Output of a DFT surrogate for materials that may not exist:

[ML-r²SCAN] Pd5Zn(010) surface (No. 12): surface energy per unit area = 1.65 J m⁻²
[ML-GGA-PBEsol] NbV3Cr4Ga4(10-11) surface (No. 164): surface energy per unit area = 2.38 J m⁻²
[ML-r²SCAN] Zr16O31 (Fmm2), (101) surface: surface energy per unit area = 1.24 J m⁻²
[ML-r²SCAN] CaBr2(211) surface (No. 61): surface energy per unit area = 0.27 J m⁻²
[ML-r²SCAN+rVV10] ordered AgSe0.5S1.5(100) surface (No. 2): surface energy per unit area = 0.30 J m⁻²
[ML-r²SCAN] TaMo4S8(111) surface (No. 216): surface energy per unit area = 0.69 J m⁻²
[ML-r²SCAN+U] Cs2Ce3Ni2W3O18(20-1) surface (No. 12): surface energy per unit area = 0.49 J m⁻²
[ML-r²SCAN] Mg3Be10N8(01-12) surface (No. 164): surface energy per unit area = 1.27 J m⁻²
[ML-r²SCAN] Sc3SiO6(0001) surface (No. 148): surface energy per unit area = 1.10 J m⁻²
[ML-r²SCAN+rVV10] MgTi2O4 (Fd-3m), (311) surface: surface energy per unit area = 1.66 J m⁻²
[ML-r²SCAN+rVV10] Sr4La4Ge2Se3S3 (P1), (01-1) surface: surface energy per unit area = 0.67 J m⁻²
[ML-r²SCAN] MgRe2In10(130) surface (No. 63): surface energy per unit area = 0.82 J m⁻²
[ML-r²SCAN+rVV10] Y5ZnTe4(310) surface (No. 87): surface energy per unit area = 0.72 J m⁻²
[ML-r²SCAN] ThScO4(150) surface (No. 36): surface energy per unit area = 1.07 J m⁻²
[ML-r²SCAN] Zr2In(112) surface (No. 140): surface energy per unit area = 1.51 J m⁻²
[ML-r²SCAN] CdAl2B3(01-11) surface (No. 164): surface energy per unit area = 1.01 J m⁻²